Properties predicted by machine learning for materials that may not exist (not calculations)

Calculations on V(As) in Ca2Be2As3 (space group #12) (in the growth that favours it most) with ML-r2SCAN with HSE06 band edges (remark: further charges may be stable) yield a formation energy with Fermi level in mid gap of 1.59 eV.